These calculated values have been blurred a little, so none is exact.

At the approximate DFT (r2SCAN) level, the barrier to long-range migration in three dimensions for interstitial Ta diffusion in ordered zinc blende Si0.5Ge0.5 (+1 charge state, unpaired electrons: 2) is 2.1 eV.
Within approximate DFT (r2SCAN), the energy of segregation from the germanium interior to the interface for S in place of Ge or Si at the interface of Si0.5Ge0.5 on Ge(001) (1.55×10¹⁴ per cm²) (remark: the alloy is an ordered stand-in) comes to -0.29 eV.
Going by approximate r²SCAN+rVV10, the work of separation (WoS) for Cmcm ScGe2(010) on Pnma BaCu2S2(001) (remark: this method failed a lab check: work of separation) should be 1.93 J/m².
We report the approximate HSE06 with spin–orbit coupling conduction band offset (Cd0.75Mg0.25Te relative to In0.9375Ga0.0625Sb) for the InxGa1−xSb (x = 0.9375)/CdxMg1−xTe (x = 0.75) heterojunction, strained to InSb (110) (remark: a layer has next to no gap; this method failed a lab check: barrier for electrons) as about 0.83 eV.
[approximate DFT (r2SCAN)] The solute–vacancy pair binding energy (negative = repulsive) for Rh-vacancy-assisted migration of Rh-site Re in Rh is about -0.1 eV.
Our approximate r²SCAN+rVV10 with HSE06 band edges estimate of the conduction band offset (MoTeSe relative to Mo0.5W0.5Te2) for the 2D heterostructure MoTeSe/MoxW1−xTe2 (x = 0.5) is about -0.52 eV.
The approximate DFT (r2SCAN) result for the Gibbs free energy of grain boundary segregation of Ni in Ag at 800 K is about -0.29 eV.
Within approximate DFT (r2SCAN), the activation energy of the diffusion coefficient for Ir-vacancy-assisted migration of Ir-site Mo in Ir comes to 5.02 eV.
For the complex formed by a substitutional Al impurity at the Ge site and a substitutional Al impurity at the Ge site in quartz-type GeO2, the (-1/-2) defect level above the top of the valence band at the approximate DFT (r2SCAN) level of theory is about 2.31 eV.
In this work, the φBn for a film of In(101) on fluorite-structured ThO2(110) at the approximate r²SCAN+rVV10 with HSE06 band edges level is about 1.6 eV.
We consider the complex formed by an O monovacancy and a substitutional Ta impurity at the Sn site in tetragonal rutile O2Sn, for which the approximate hybrid DFT (HSE06) metastable (+3/+2) defect level below the bottom of the conduction band is 0.64 eV.
If you need the energy of segregation from the germanium interior to the interface for F_i at the Ge/Si(001) heterointerface (areal density 0.84 × 10¹⁴ cm⁻²), approximate DFT (r2SCAN) gives 0.0 eV.
The φBn obtained with approximate r²SCAN+rVV10 with HSE06 band edges for AgMg(110) on Hf-ended SrHfO3(101) (orthorhombic perovskite structure) is 1.95 eV.
Approximate DFT (r2SCAN) puts the complex binding energy ((Ga_Hf-W_Hf)^•• from Ga_Hf^× + W_Hf^••, isolated defects minus complex) for the complex formed by a substitutional W impurity at the Hf site and a substitutional Ga impurity at the Hf site in ordered Hf0.5Zr0.5O2 (Pc, no. 7, atomically ordered alloy) (remark: a level of Ga_Hf–W_Hf may be missing) at 0.5 eV.
Density functional theory with approximate DFT (r2SCAN) puts the metastable (+2/+1) defect level above the top of the valence band for the complex formed by a N monovacancy and a substitutional B impurity at the Si site in N2OSi2 (Cmc21, no. 36) (remark: B_Si–v_N(+2) can rearrange into a lower defect; B_Si–v_N can rearrange into a lower defect) at 0.53 eV.
